Source of all values: a machine-learned model estimating the named method's output, not calculations or measurements. Some random noise has been added.

The estimated HSE06 pair dissociation energy (energy needed to split the neutral pair into isolated neutral defects) for a defect pair in SiGe with the Zr interstitial next to one Ta atom in place of a host Ge atom is 1.64 eV.
For H occupying one O site and the Li_i defect on neighbouring sites in TiO2 (P42/mnm) (remark: all defects neutral), the pairwise binding energy at the estimated HSE06 level of theory is about 1.6 eV.
The entry for Sb on the In sublattice next to Cd occupying one In site in zinc-blende InP records the estimated HSE06 defect binding energy (pair and separate parts all uncharged, positive means bound) as about 1.38 eV.
In the case of an interstitial Hf atom adjacent to one O atom in place of a host P atom in InP (F-43m), the neutral-pair binding energy from estimated HSE06 is 1.27 eV.
Within estimated r2SCAN, the relaxed work of separation (cost per unit area of detaching the film, with the impurity on the more favourable face) for the interface between W(110) and delafossite-type PtCoO2(11-20) containing 1/2 ML of B (remark: not checked against measurements) comes to 3.2 J/m².
